Compound & Method & Remark & Index of refraction (n) for 633 nm light \\
\hline
amorphous Ti91Hf9 oxide & ML-r2SCAN with HSE06's shift & a learned potential made the glass; this method failed a lab check & 2.416 \\
glassy In–Sn–Ge–O (29 at.% In, 6.5 at.% Sn, 2.7 at.% Ge and 61.8 at.% O) & ML-r2SCAN with HSE06's shift & a learned potential made the glass; this method failed a lab check & 2.108 \\
glassy Te–Zr–O (17.7 at.% Te, 15.7 at.% Zr and 66.7 at.% O) & ML-r2SCAN with HSE06's shift & a learned potential made the glass; this method failed a lab check & 2.109 \\
amorphous Mo60Al34B6 oxide & ML-r2SCAN with HSE06's shift & a learned potential made the glass; this method failed a lab check & 1.815 \\